ML estimates for materials that may not exist:

When AlTaN2 in P6_3/mmc is calculated with ML-DFT-r2SCAN (remark: without LO-TO splitting), the highest phonon wavenumber at q = 0 (without LO–TO splitting) is 746 cm^-1.
We ran ML-DFT-r2SCAN on a (331) slab of MgFeRu2 in Fm-3m and found that its specific surface energy is 2.2 J/m².
We ran ML-DFT-r2SCAN on a-W–Co–B (47 at.% W, 12 at.% Co and 41 at.% B) (remark: a learned potential made the glass) and found that its ρ is 14.6 g/cm^3.
We ran ML-DFT-r2SCAN on PtInGa in Pnma and found that its heat of formation is -0.6 eV per atom.